# Neural-network predictions

ML-r²SCAN+rVV10 gives ZnAl4Se7 in Pmn21 a longitudinal sound speed of 3.7 km/s. ML-r²SCAN+rVV10 predicts that NaCeTeS in R3m has a distance to the next conduction band of its spin of 0.0 eV. ML-r2SCAN meta-GGA gives Sc8Tc4Ni3Pd in Pm-3m a states at Fermi level of 0.59 per eV per atom. ML-r2SCAN meta-GGA gives CuSe in F-43m an absorption of a small sphere in water (400 to 700 nm) of 58 μm²/μm³. ML-r²SCAN+rVV10 gives Cs2BaNbSe4 in Fddd a vibrational free energy (50 K) of 17 meV/atom. ML-r²SCAN+U gives Rb2SrBi2O7 in I4/mmm a hole density of states mass of 8 m_e. ML-r2SCAN meta-GGA gives TiPtCuIn in F-43m a states at the Fermi level of 0.40 per eV per atom. ML-r2SCAN meta-GGA gives Sc4TaAu5 in P4/mmm an elastic constant (C12) of 106 GPa.